In3Rh2 in P2/m was studied in ML-r2SCAN, where its reflectance at a wavelength of 633 nm equals 51 %.
Ti2CoZn in P4/mmm was studied in ML-r2SCAN, where its reflectance at a wavelength of 633 nm equals 51 %.
Fe6RuRh in Imma was studied in ML-r2SCAN, where its reflectance at a wavelength of 633 nm equals 57 %.
Within ML-r2SCAN, Ca2Rh4Mn3Al in I4/mmm is found to have a reflectance at a wavelength of 633 nm of 56 %.
Ti8IrAs2 in C2/m was studied in ML-r2SCAN, where its reflectance at a wavelength of 633 nm equals 55 %.
Sr2Ag2Ga in I4/m was studied in ML-r2SCAN+rVV10, where its reflectance at a wavelength of 633 nm equals 66 %.
Ca6AuGa2 in P4_2/mnm was studied in ML-r2SCAN, where its reflectance at a wavelength of 633 nm equals 66 %.
Sc6Sb2InCl3 in C2/m was studied in ML-r2SCAN, where its reflectance at a wavelength of 633 nm equals 42 %.
La6GeSe2O3 in C2/m was studied in ML-r2SCAN+rVV10, where its reflectance at a wavelength of 633 nm equals 27 %.
Within ML-r2SCAN, Y5Pt6 in Cmmm is found to have a reflectance at a wavelength of 633 nm of 45 %.
Within ML-r2SCAN, SrY2In3 in P4/mmm is found to have a reflectance at a wavelength of 633 nm of 59 %.
Within ML-r2SCAN+rVV10, La3Pd3Bi4 in I-43d is found to have a reflectance at a wavelength of 633 nm of 43 %.
Ba10Ir4O3 in I4/mmm was studied in ML-r2SCAN+rVV10, where its reflectance at a wavelength of 633 nm equals 39 %.
MgIr4Ge6 in I-42m was studied in ML-r2SCAN, where its reflectance at a wavelength of 633 nm equals 39 %.
Within ML-r2SCAN, Ag2In8Nb in C2/m is found to have a reflectance at a wavelength of 633 nm of 72 %.
La9Mg4Zr6Sc3Ag2 in P-4m2 was studied in ML-r2SCAN, where its reflectance at a wavelength of 633 nm equals 65 %.
Within ML-r2SCAN, ZnTi2Se4 in C2/m is found to have a reflectance at a wavelength of 633 nm of 32 %.
La3Co7B2 in R-3m was studied in ML-r2SCAN, where its reflectance at a wavelength of 633 nm equals 56 %.
NbZn4In4N3 in P6_3mc was studied in ML-r2SCAN, where its reflectance at a wavelength of 633 nm equals 64 %.
Ba6Ca4Gd4O3 in I4/mmm was studied in ML-r2SCAN+rVV10, where its reflectance at a wavelength of 633 nm equals 53 %.
Within ML-r2SCAN, Cu2AuMg in P4/mmm is found to have a reflectance at a wavelength of 633 nm of 83 %.
Within ML-r2SCAN, Ca3RhGe3 in Cmcm is found to have a reflectance at a wavelength of 633 nm of 50 %.
La6CoNiAg2 in P4/mmm was studied in ML-r2SCAN, where its reflectance at a wavelength of 633 nm equals 59 %.
Pt2Sn3 in P63/mmc was studied in ML-r2SCAN, where its reflectance at a wavelength of 633 nm equals 58 %.
Within ML-r2SCAN, Ca2Y2ZnSn3Au9 in C2 is found to have a reflectance at a wavelength of 633 nm of 62 %.
Within ML-r2SCAN, SrPd2P in Pnma is found to have a reflectance at a wavelength of 633 nm of 42 %.
Within ML-r2SCAN, Mg2NCo9 in P4/mmm is found to have a reflectance at a wavelength of 633 nm of 61 %.
Cr5TaSi2 in P-4m2 was studied in ML-r2SCAN, where its reflectance at a wavelength of 633 nm equals 61 %.
SrCu4Sn2 in Cmmm was studied in ML-r2SCAN, where its reflectance at a wavelength of 633 nm equals 52 %.
SrMgAu4Sb2 in R-3m was studied in ML-r2SCAN, where its reflectance at a wavelength of 633 nm equals 60 %.
Zr6PtGa in Pm-3 was studied in ML-r2SCAN, where its reflectance at a wavelength of 633 nm equals 69 %.
Zr4SbGeN2 in P-6m2 was studied in ML-r2SCAN, where its reflectance at a wavelength of 633 nm equals 56 %.